Task: estimate the ML-r2SCAN+rVV10 result for a-Ge48Sb27S25 (at.%) (remark: a learned potential made the glass).
Answer: Young's modulus of elasticity 45 GPa

Task: estimate the ML-r2SCAN+rVV10 result for amorphous As30Te70 (remark: a learned potential made the glass).
Answer: Young's modulus of elasticity 19 GPa

Task: estimate the ML-r2SCAN+rVV10 result for a-(ZrO2)0.744(Al2O3)0.22(SiO2)0.037 (remark: a learned potential made the glass).
Answer: Young's modulus of elasticity 142 GPa

Task: estimate the ML-r2SCAN+rVV10 result for amorphous Si49Al26Hf25 oxide (remark: a learned potential made the glass).
Answer: Young's modulus of elasticity 91 GPa

Q: What does ML-r2SCAN give for Co43Zr38Nb19 metallic glass (at.%) (remark: a learned potential made the glass; the modulus is about 15% above a fully relaxed glass's)?
A: The Young's modulus of elasticity is 97 GPa.

Q: What does ML-r2SCAN+rVV10 give for amorphous Al78Hf15Lu7 oxide (remark: a learned potential made the glass)?
A: The Young's modulus of elasticity is 153 GPa.

Task: estimate the ML-r2SCAN+rVV10 result for a-(ZnO)0.726(Bi2O3)0.274 (remark: a learned potential made the glass).
Answer: Young's modulus of elasticity 56 GPa

Q: What does ML-r2SCAN+rVV10 give for a-(SiO2)0.649(Al2O3)0.176(B2O3)0.176 (remark: a learned potential made the glass)?
A: The Young's modulus of elasticity is 61 GPa.

Task: estimate the ML-r2SCAN+rVV10 result for a-Zr43Sb57 (at.%) (remark: a learned potential made the glass).
Answer: Young's modulus of elasticity 67 GPa

Task: estimate the ML-r2SCAN+rVV10 result for a-Ge43Sb10Te47 (at.%) (remark: a learned potential made the glass).
Answer: Young's modulus of elasticity 29 GPa

Task: estimate the ML-r2SCAN+rVV10 result for amorphous Ge47As11Sb6Te36 (remark: a learned potential made the glass).
Answer: Young's modulus of elasticity 34 GPa

Q: What does ML-r2SCAN+rVV10 give for amorphous Si42Ca39B10Se9 oxide (remark: a learned potential made the glass)?
A: The Young's modulus of elasticity is 62 GPa.

Task: estimate the ML-r2SCAN+rVV10 result for amorphous Zn70Se30 oxide (remark: a learned potential made the glass).
Answer: Young's modulus of elasticity 68 GPa

Task: estimate the ML-r2SCAN+rVV10 result for amorphous Al92Mo8 oxynitride with 16% N (remark: a learned potential made the glass).
Answer: Young's modulus of elasticity 168 GPa

Q: What does ML-r2SCAN+rVV10 give for amorphous La62B26Si12 oxide (remark: a learned potential made the glass)?
A: The Young's modulus of elasticity is 75 GPa.

Q: What does ML-r2SCAN+rVV10 give for a-Si0.4Sr0.4La0.2O0.42N0.72 (remark: a learned potential made the glass)?
A: The Young's modulus of elasticity is 83 GPa.